Estimates, from a fitted model

Columns: ML-estimated melting point [K]; ML-estimated characteristic Debye temperature [K]
MoCd2 (P63/mmc, no. 194) | 1231, 255
Y0.03Pr0.97B5.87 | 2884, 680
MgGeSb2 | 771, 233
Rh3TeAs2S (C2/m) | 1266, 274
MgGe0.75Si0.25P2 | 1359, 401
Sr2Na3 | 555, 154
Dy0.96Ga0.04Br3 | 1057, 144
BiSn2Se2F3 | 775, 177